Estimates from a network trained on simulations for real and hypothetical materials.

an ML model of a learned potential gives amorphous As85La15 oxynitride with 24% N a ρ of 4.45 g/cm3.
an ML model of a learned potential predicts that amorphous Sr58Si42 oxynitride with 17% N has a ρ of 3.85 g/cm3.
an ML model of a learned potential predicts that amorphous Se76Al17Ta7 oxide has a ρ of 3.76 g/cm3.
an ML model of a learned potential predicts that amorphous aluminum-germanium-arsenic-tellurium (11 at.% Al, 8 at.% Ge, 21 at.% As and 60 at.% Te) has a ρ of 5.13 g/cm3.